Rough figures, taken from calculations and perturbed at random

{"formula": "MgO", "sg": "Fm-3m", "case": "Li on Mg's site next to a vacancy of Mg", "xc": "approximate hybrid DFT (HSE06)", "association energy for Li_Mg[0] + V_Mg[0] -> (Li_Mg–V_Mg)[0] (energy cost of separating the pair) [eV]": 1.46}
{"formula": "4H-silicon carbide", "case": "fluorine at the carbon position paired with phosphorus at the silicon position", "xc": "approximate hybrid DFT (HSE06)", "association energy for F_C[-1] + P_Si[+1] -> (F_C–P_Si)[0] (energy cost of separating the pair) [eV]": 1.44}
{"formula": "monoclinic HfO2", "sg": "P21/c", "case": "Ba on Hf's site next to Lu on Hf's site", "xc": "approximate hybrid DFT (HSE06)", "association energy for Ba_Hf[-2] + Lu_Hf[-1] -> (Ba_Hf–Lu_Hf)[-3] (energy cost of separating the pair) [eV]": -0.33}
{"formula": "cubic scandia", "case": "fluorine at the oxygen position paired with zirconium at the scandium position", "xc": "approximate hybrid DFT (HSE06)", "association energy for F_O[+1] + Zr_Sc[0] -> (F_O–Zr_Sc)[+1] (energy cost of separating the pair) [eV]": 0.41}
{"formula": "alpha-Al2O3", "sg": "R-3c", "case": "F on O's site next to Hf on Al's site", "xc": "approximate hybrid DFT (HSE06)", "remark": "some electrons of F_O–Hf_Al(-4) may be the host's own; some electrons of Hf_Al(-2) may be the host's own", "association energy for F_O[-1] + Hf_Al[-2] + e⁻ -> (F_O–Hf_Al)[-4] (energy cost of separating the pair) [eV]": 2.93}
{"formula": "ZrSiO4", "sg": "I41/amd", "case": "vacancy of Zr next to interstitial H", "xc": "approximate hybrid DFT (HSE06)", "remark": "v_Zr(-4) may not be converged", "association energy for V_Zr[-4] + Hᵢ[+1] -> (V_Zr–Hᵢ)[-3] (energy cost of separating the pair) [eV]": 3.04}
{"formula": "silicon (Si)", "case": "substitutional nitrogen atom paired with a substitutional nitrogen atom", "xc": "approximate hybrid DFT (HSE06)", "association energy for N_Si[0] + N_Si[0] -> (N_Si–N_Si)[0] (energy cost of separating the pair) [eV]": 2.23}
{"formula": "aluminum nitride (AlN)", "case": "beryllium at the aluminum position paired with carbon at the nitrogen position", "xc": "approximate hybrid DFT (HSE06)", "remark": "Be_Al–C_N(+4) may not be converged; C_N(+4) may not be converged", "association energy for Be_Al[0] + C_N[+4] -> (Be_Al–C_N)[+4] (energy cost of separating the pair) [eV]": 3.91}
{"formula": "baddeleyite (zirconium dioxide)", "case": "fluorine at the oxygen position paired with a hydrogen interstitial", "xc": "approximate hybrid DFT (HSE06)", "association energy for neutral pair from neutral constituents (energy cost of separating the pair) [eV]": 2.51}
{"formula": "2H-WSe2", "sg": "P63/mmc", "case": "O on Se's site next to P on Se's site", "xc": "approximate hybrid DFT (HSE06)", "association energy for O_Se[0] + P_Se[-1] -> (O_Se–P_Se)[-1] (energy cost of separating the pair) [eV]": -0.16}
{"formula": "monoclinic gallium(III) oxide", "case": "iron at the gallium position paired with magnesium at the gallium position", "xc": "approximate hybrid DFT (HSE06)", "association energy for Fermi level at the host's own trapped hole's level (energy cost of separating the pair) [eV]": 0.4}
{"formula": "alpha-quartz silica", "sg": "P3₂21, No. 154", "case": "fluorine interstitial paired with a hydrogen interstitial", "xc": "approximate hybrid DFT (HSE06)", "remark": "F_i can rearrange into a lower defect", "association energy for Fᵢ[-1] + Hᵢ[-1] -> (Fᵢ–Hᵢ)[-2] (energy cost of separating the pair) [eV]": -0.28}
{"formula": "bromellite (beryllium oxide)", "case": "lithium at the beryllium position paired with a vacancy on the beryllium sublattice", "xc": "approximate hybrid DFT (HSE06)", "remark": "Li_Be–v_Be can rearrange into a lower defect", "association energy for neutral pair from neutral constituents (energy cost of separating the pair) [eV]": 1.01}
{"formula": "monoclinic ordered Hf₀.₅Zr₀.₅O₂", "sg": "Pc, No. 7", "case": "oxygen–zirconium divacancy, ordered alloy structure", "xc": "approximate hybrid DFT (HSE06)", "remark": "v_O–v_Zr(-6) may not be converged; v_Zr can rearrange into a lower defect", "association energy for EF at the CBM (energy cost of separating the pair) [eV]": -0.76}
{"formula": "A-lanthana", "case": "germanium at the lanthanum position paired with nitrogen at the oxygen position", "xc": "approximate hybrid DFT (HSE06)", "remark": "Ge_La–N_O(+5) may not be converged; N_O(+4) may not be converged", "association energy for Ge_La[+1] + N_O[+4] -> (Ge_La–N_O)[+5] (energy cost of separating the pair) [eV]": 0.72}
{"formula": "rhombohedral LAO", "sg": "R-3c, No. 167", "case": "nitrogen at the oxygen position paired with a vacancy on the lanthanum sublattice", "xc": "approximate hybrid DFT (HSE06)", "association energy for EF at midgap (energy cost of separating the pair) [eV]": -0.67}
{"formula": "wurtzite GaN", "sg": "P63mc", "case": "Ge on Ga's site next to P on N's site", "xc": "approximate hybrid DFT (HSE06)", "association energy for EF at the VBM (energy cost of separating the pair) [eV]": 0.09}
{"formula": "molybdenite (molybdenum disulphide)", "sg": "P6₃/mmc, No. 194", "case": "fluorine at the sulfur position paired with phosphorus at the sulfur position", "xc": "approximate hybrid DFT (HSE06)", "association energy for EF at the CBM (energy cost of separating the pair) [eV]": -0.12}
{"formula": "β-silicon nitride", "case": "boron at the silicon position paired with a silicon-on-nitrogen antisite", "xc": "approximate hybrid DFT (HSE06)", "remark": "B_Si–Si_N(0) can rearrange into a lower defect; B_Si–Si_N can rearrange into a lower defect", "association energy for B_Si[-1] + Si_N[+1] -> (B_Si–Si_N)[0] (energy cost of separating the pair) [eV]": 1.71}
{"formula": "tetragonal hafnium silicate (HfSiO₄)", "sg": "I4₁/amd, No. 141", "case": "titanium at the hafnium position paired with a vacancy on the oxygen sublattice", "xc": "approximate hybrid DFT (HSE06)", "association energy for Ti_Hf[0] + V_O[0] -> (Ti_Hf–V_O)[0] (energy cost of separating the pair) [eV]": 0.41}
{"formula": "InGaZnO4", "sg": "P2/m", "case": "Al on Ga's site next to interstitial O, an ordered alloy", "xc": "approximate hybrid DFT (HSE06)", "association energy for Al_Ga[0] + Oᵢ[+1] + h⁺ -> (Al_Ga–Oᵢ)[+2] (energy cost of separating the pair) [eV]": 1.2}
{"formula": "cubic Y2O3", "sg": "Ia-3", "case": "Hf on Y's site next to Si on Y's site", "xc": "approximate hybrid DFT (HSE06)", "remark": "some electrons of Si_Y(-2) may be the host's own", "association energy for EF at the CBM (energy cost of separating the pair) [eV]": 0.45}
{"formula": "bixbyite indium(III) oxide", "sg": "Ia-3, No. 206", "case": "nitrogen at the oxygen position paired with zinc at the indium position", "xc": "approximate hybrid DFT (HSE06)", "association energy for N_O[+4] + Zn_In[0] -> (N_O–Zn_In)[+4] (energy cost of separating the pair) [eV]": 2.91}
{"formula": "rutile tin dioxide", "case": "gallium at the tin position paired with a hydrogen interstitial", "xc": "approximate hybrid DFT (HSE06)", "association energy for Ga_Sn[0] + Hᵢ[+1] -> (Ga_Sn–Hᵢ)[+1] (energy cost of separating the pair) [eV]": 0.38}